ML-r2SCAN+rVV10 with HSE06 band edges gives cubic SrO(100) covered by tetragonal WB(001) (remark: this method failed a lab check) an n-type barrier height of 1.9 eV.